According to ML-r2SCAN meta-GGA, tetragonal RbBa₂Nb₃O₁₀ [P4/mmm, No. 123] has an electron effective mass of 0.44 mₑ.

According to an ML model of the study of adsorption in HSE06+D4 (starting from r²SCAN's structures), the (0001) surface of Y4Ti7Nb3Ga8Pd6 [P63/mmc] has a ΔE_ads(OH) at the HSE06-D4 level of -2.40 eV.

According to ML-r2SCAN meta-GGA, amorphous Ti45C44La6B5 oxide (remark: a learned potential made the glass) has a static relative permittivity of 14.4.

At the ML-HSE06 + SOC level, Si0.40625Ge0.59375/Si0.25Ge0.75 on Si(110) (remark: this method failed a lab check) shows a valence band lineup (Si₀.₄₀₆₂₅Ge₀.₅₉₃₇₅ measured from Si₀.₂₅Ge₀.₇₅) of -0.16 eV.

At the ML-r2SCAN meta-GGA level, Ni3Cu2Sc2 [C2/m] shows a bulk modulus of 137 GPa.

According to ML-HSE06 hybrid DFT, triclinic RbNSeO₃F₄ [P-1, No. 2] (remark: without LO-TO splitting) has a highest phonon wavenumber at q = 0 (without LO–TO splitting) of 1457 cm⁻¹.

According to ML-r2SCAN meta-GGA, cubic Ra₂MgNpO₆ [Fm-3m, No. 225] has a static εr of 16.1.

According to ML-r²SCAN+rVV10, monoclinic NbIr₂Te₆ [C2/m, No. 12] has a formation enthalpy of -0.37 eV/atom.

According to ML-r²SCAN with HSE06 band edges, the Nb₃Ga₂/GaN (0001) metal-semiconductor junction (remark: this method failed a lab check) has an electron Schottky barrier of 0.83 eV.

According to ML-r²SCAN+rVV10 with HSE06 band edges, monolayer PbI2 on Pt(111) (remark: this method failed a lab check) has an electron Schottky barrier of 0.59 eV.

At the ML-HSE06 + SOC level, the SiGe (Ge content 28.125%)/HgZnS (Hg content 50%) interface grown on Si₀.₂₅Ge₀.₇₅(001) (remark: this method failed a lab check) shows a valence band lineup (Si₀.₇₁₈₇₅Ge₀.₂₈₁₂₅ measured from Hg₀.₅Zn₀.₅S) of 0.94 eV.

According to ML-r2SCAN meta-GGA, TaNi3 on Ga2AsSb(110) has an interfacial energy per unit area (γ_int) of 0.86 J/m2.

At the ML-r2SCAN meta-GGA level, Sc4AsS3 [P63/mmc] shows a formation enthalpy of -1.99 eV/atom.

At the ML-r²SCAN+rVV10 with HSE06 band edges level, a film of V₃Sn (111) on RbNdO₂ (0001) (remark: this method failed a lab check; 4f levels left out) shows an electron Schottky barrier of 4.13 eV.

At the ML-r2SCAN meta-GGA level, rhombohedral Ti₂FeNiSb₂ [R3m, No. 160] (calculated at 300 K) shows an isotopically pure lattice thermal conductivity of 17.7 W/(m·K).

At the ML-r2SCAN meta-GGA level, a-Fe₆₆B₁₅Ti₁₉ (remark: a learned potential made the glass) shows a volumetric mass density of 6.73 g/cm³.